Machine-learning estimates for real and hypothetical materials (not simulated directly):

Cu2SnTe3(101)/AlAs(111)A interface | ML-r²SCAN+rVV10 with HSE06 band edges (remark: this method failed a lab check) | E_c − E_F at the interface 0.99 eV
C16H30N4O2S2 (P-1) | ML-r²SCAN and r²SCAN+rVV10 | static k value 3.85
calcium thallium zinc fluoride (CaTl3Zn2F9) (C2/m) | ML-r2SCAN | electron band mass 0.61 m_0
cadmium titanate (R-3), Li incorporated on the Cd sublattice | an ML model of the study of a defect (r²SCAN, against HSE06's band edges) (remark: further charges may be stable) | defect formation energy for a midgap Fermi level, minimized over the allowed atomic chemical potentials 0.17 eV
hcp osmium, dilute Au impurity | ML-r2SCAN | solution enthalpy referenced to the pure solute element 2.22 eV
InSiP3 (Pnma), In and Si on each other's sites, charge: 0 | ML-r2SCAN | defect formation energy E_form of a closely spaced antisite pair 1.64 eV
LaCuOS(101) covered by Mo(100) | ML-r²SCAN+rVV10 (remark: this method failed a lab check) | W_sep 2.21 J m⁻²
As4BeCaSi2 (I-4) | ML-HSE06 with spin-orbit coupling where it matters, averaged at 300 K, over all directions | average hole effective mass (HSE06) 0.36 m_0
a-As54Se26Si5Te15 | an ML model of a learned potential | mass density 4.48 g/cm³
sodium niobate (Cc), (001) slab | ML-r2SCAN | ionization potential (IP) 6.31 eV
Sc2WO6 (P212121), F on O's site, in the growth that favours it most | ML-r²SCAN with HSE06 band edges (remark: further charges may be stable) | formation energy for E_F in the middle of the band gap -0.76 eV
AgCd2O4P (Pna2_1) | ML-HSE06 | estimated E_g 1.72 eV
Ge6Ni24PSe5 (Iba2) | ML-r2SCAN | estimated E_g 0.00 eV
Ti-Nb-Re compound TiNbRe2 (Fm-3m), (311) slab | ML-r2SCAN | surface formation energy 3.43 J m⁻²
H12Li4MgN18Si9 (P-1) | ML-r2SCAN | static k value 7.3
CeZr7O16 (Cm) | ML-r2SCAN | B_0 188 GPa